A fitted model's guesses (not calculations).

When monoclinic Sc₂BMn₃ in C2 is calculated with ML-r²SCAN, the largest spin moment within a sphere is 3.20 μB. When triclinic TlMnPO₄ in P1̄ is calculated with ML-r2SCAN+U, the largest spin moment within a sphere is 4.15 μB. We ran ML-r²SCAN on monoclinic Sr₆Fe₃Co₃ReN₄ in Cm and found that its largest spin moment within a sphere is 2.32 μB. We ran ML-r2SCAN+U on RbMn(CO3)F in P-6c2 and found that its largest spin moment within a sphere is 4.19 μB.